{"formula": "trigonal ZrBaN₂", "sg": "P3m1", "case": "Ba-site Li", "xc": "ML-r²SCAN with HSE06 band edges", "remark": "further charges may be stable", "(0/1−) charge transition level above the VBM [eV]": 0.11}
{"formula": "tetragonal In₂ZnO₄", "sg": "P4₂/mbc", "case": "Zn-on-In antisite defect", "xc": "ML-r²SCAN with HSE06 band edges", "remark": "further charges may be stable", "(0/1−) charge transition level above the VBM [eV]": 0.99}